The numbers that follow are not calculations or measurements: all are machine-learned estimates of what the specified method would give. Some random noise has been added.

The ML-predicted r2SCAN+rVV10 relaxed separation work (lower of the values for leaving the impurity on the film or on the substrate) for a layer of Ta(110) on a substrate of SrF2(111) (fluorite structure) with F at a coverage of 2/3 ML sandwiched between them (remark: this method failed a lab check: a work of adhesion's change between two substrates) is about 0.5 J/m2.
For a system consisting of the Au(001)/monoclinic tungsten trioxide-type WO3(001) interface with 0.77 ML of Al (remark: this method failed a lab check: a work of adhesion's change between two substrates), the ML-predicted r2SCAN+rVV10 work of adhesion (energy per area to part the interface into relaxed surfaces, leaving the impurity where the energy is lower) is 1.5 J/m2.
Method: ML-predicted r2SCAN; property: film-substrate work of separation (including relaxation, with the impurity remaining on the surface where it is more stable); structure: CuZn(110) on N-ended TaN(0001) (tungsten carbide structure) with an amount of P equivalent to 0.42 ML trapped beneath the film (remark: not checked against measurements); value: 1.1 J/m².
The ML-predicted r2SCAN result for the relaxed work of separation (impurity left on the energetically preferred surface) of Au(001) on NiGe(011) (MnP structure) with N at an areal density of 3.7 nm^-2 between them (remark: not checked against measurements) is 1.4 J/m2.
For the relaxed work of separation (cost per unit area of detaching the film, with the impurity on the more favourable face) for W(110) on YAlO3(010) (orthorhombic perovskite structure) with 0.25 ML of N between them (remark: this method failed a lab check: a work of adhesion's change between two substrates), the ML-predicted r2SCAN+rVV10 value is 2.47 J/m².
